Estimates, from a fitted model

Sample: VAg3Se4. Known ML-estimated ion-clamped dielectric constant: 7.0. Sample: Cd2CuBi2H6O9. Known ML-estimated ion-clamped dielectric constant: 4.1. Sample: P6_3mc Al0.608Ge0.032In0.13Ga0.23N. Known ML-estimated ion-clamped dielectric constant: 4.4. Sample: Ga0.94In0.06N. Known ML-estimated ion-clamped dielectric constant: 5.4.